# Surrogate-model predictions for known or invented materials (not simulated directly)

crystal	space group	functional	high-frequency dielectric constant ε∞
ordered Ge0.25Si0.75C	P63mc	ML-HSE	6.6